Approximate values from a learned model (not first-principles results)

We ran ML-r2SCAN meta-GGA on CrCd4SbTe2S3 in P4/n, no. 85 and found that its fractional change in magnetic moment per fractional change in volume is 0.27.
We ran ML-r2SCAN meta-GGA on FeCuIn6 in P4/mmm, no. 123 and found that its fractional change in magnetic moment per fractional change in volume is 0.97.
We ran ML-r2SCAN meta-GGA on NiCaO2 in P2_1/m, no. 11 and found that its fractional change in magnetic moment per fractional change in volume is 0.13.
We ran ML-r2SCAN meta-GGA on Al3Ni4Os2Rh9 in R-3, no. 148 and found that its fractional change in magnetic moment per fractional change in volume is 3.58.
When FeC3O8 in R-3m, no. 166 is calculated with ML-r2SCAN+U+rVV10, the fractional change in magnetic moment per fractional change in volume is 0.03.
When Ba2PbCuCr2F14 in C2/c is calculated with ML-r2SCAN+U, the fractional change in magnetic moment per fractional change in volume is 0.01.
We ran ML-r2SCAN meta-GGA on YNi3B in Pm-3m, no. 221 and found that its fractional change in magnetic moment per fractional change in volume is 4.82.
When LuRu4Zr in Cmmm is calculated with ML-r2SCAN meta-GGA, the fractional change in magnetic moment per fractional change in volume is 6.26.
We ran ML-r2SCAN meta-GGA on Ho3RuB7 in Cmcm, no. 63 (remark: 4f moments left out) and found that its fractional change in magnetic moment per fractional change in volume is 1.92.
We ran ML-r2SCAN+rVV10 on BeMnTeSe in R3m, no. 160 and found that its fractional change in magnetic moment per fractional change in volume is 0.17.
We ran ML-r2SCAN meta-GGA on ScCo4Pd8 in I4/mmm and found that its fractional change in magnetic moment per fractional change in volume is 0.31.
We ran ML-r2SCAN meta-GGA on In3GaFe5Cu in P-62m, no. 189 and found that its fractional change in magnetic moment per fractional change in volume is 0.67.
We ran ML-r2SCAN meta-GGA on CuSrIn4S8 in R3m and found that its fractional change in magnetic moment per fractional change in volume is 0.38.
When CoAu5 in P-62m, no. 189 is calculated with ML-r2SCAN meta-GGA, the fractional change in magnetic moment per fractional change in volume is 0.37.
When Sr6Mg17Ti12Zn4Fe9 in Pmmm is calculated with ML-r2SCAN meta-GGA, the fractional change in magnetic moment per fractional change in volume is 1.34.
When CrAs3Ge8 in Pmmm, no. 47 is calculated with ML-r2SCAN+rVV10, the fractional change in magnetic moment per fractional change in volume is 0.84.
When NiGeTe2 in P4/mmm, no. 123 is calculated with ML-r2SCAN+rVV10, the fractional change in magnetic moment per fractional change in volume is 4.15.
When RaAg2MnV2O8 in P-3, no. 147 is calculated with ML-r2SCAN+U, the fractional change in magnetic moment per fractional change in volume is 0.04.
We ran ML-r2SCAN meta-GGA on Y6IrIn2 in P-62m, no. 189 and found that its fractional change in magnetic moment per fractional change in volume is -0.11.
When WIr3Ga2 in P4/mmm, no. 123 is calculated with ML-r2SCAN meta-GGA, the fractional change in magnetic moment per fractional change in volume is 4.83.
We ran ML-r2SCAN+U on Cs3Hf4V12O36 in Cm, no. 8 and found that its fractional change in magnetic moment per fractional change in volume is 0.06.
We ran ML-r2SCAN meta-GGA on ScZrNiSi2 in C2/m, no. 12 and found that its fractional change in magnetic moment per fractional change in volume is 1.12.
When FeCoSiW in P4mm is calculated with ML-r2SCAN meta-GGA, the fractional change in magnetic moment per fractional change in volume is 2.35.
We ran ML-r2SCAN meta-GGA on AgSr6Ir6 in P6/mmm, no. 191 and found that its fractional change in magnetic moment per fractional change in volume is 1.69.
When Ba4Cr2TiMoO12 in R-3m is calculated with ML-r2SCAN+U, the fractional change in magnetic moment per fractional change in volume is 0.29.
When BiNiPtP2 in I-4m2, no. 119 is calculated with ML-r2SCAN meta-GGA, the fractional change in magnetic moment per fractional change in volume is 3.79.
We ran ML-r2SCAN meta-GGA on BaCrS2F in P2_1/m, no. 11 and found that its fractional change in magnetic moment per fractional change in volume is 0.23.
We ran ML-r2SCAN+U on CaMnO4 in P21/c and found that its fractional change in magnetic moment per fractional change in volume is 0.27.
We ran ML-r2SCAN+rVV10 on potassium hexabromoosmate in I4/mmm, no. 139 and found that its fractional change in magnetic moment per fractional change in volume is 0.14.
When Yb2Ta4Sb2Ir2Ru3 in I-4m2, no. 119 is calculated with ML-r2SCAN meta-GGA, the fractional change in magnetic moment per fractional change in volume is 0.53.
We ran ML-r2SCAN meta-GGA on Ca5CoIn2 in Pbam, no. 55 and found that its fractional change in magnetic moment per fractional change in volume is 0.65.
When Zr2Co2Pd in Immm, no. 71 is calculated with ML-r2SCAN meta-GGA, the fractional change in magnetic moment per fractional change in volume is 3.45.